A fitted model's guesses for materials that may not exist (not first-principles results)

ML-r2SCAN+rVV10 run on monoclinic Ba2P2Te (#14) finished: effective mass of holes = 1.12 m0
ML-r2SCAN run on CuCd2GaS4 (I-4) finished: effective mass of holes = 1.20 m0
ML-r2SCAN run on triclinic P10Si7Sr (#1) finished: effective mass of holes = 1.36 m0
ML-r2SCAN+U+rVV10 run on triclinic Be23CrO26V (#1) finished: effective mass of holes = 30.1 m0
ML-r2SCAN+U run on triclinic CrKMo2O8 (#2) finished: effective mass of holes = 12.6 m0
ML-r2SCAN+U run on Co2P3O10 (P-1) finished: effective mass of holes = 12.8 m0
ML-r2SCAN+U run on orthorhombic AlCoO3 (#62) finished: effective mass of holes = 4.6 m0
ML-r2SCAN+rVV10 run on trigonal CaCsGeTe3 (#162) finished: effective mass of holes = 0.93 m0